Estimates, from a fitted model

For each compound: ML-estimated elastic constant C11 [GPa]; ML-estimated Debye temperature [K]; ML-estimated bulk modulus [gigapascals]; ML-estimated thermal conductivity [W/(m K)]; ML-estimated formation enthalpy per atom [eV atom⁻¹]
CGa2Ni2Y: 220, 357, 140, 19, -0.53
CeRh4Sb12: 170, 259, 94, 2.6, -0.47
SeY3: 100, 264, 58, 5.3, -1.0
ScNO4: 140, 440, 75, 4.6, -1.7
Cu0.92Au0.08: 180, 318, 148, 240, -0.02
AgBaBr2F9: 36, 172, 24.7, 0.54, -1.8
Rb3P: 22, 142, 14.4, 0.76, -0.34
Tm0.75Gd0.25: 80, 185, 43.4, 9, -0.10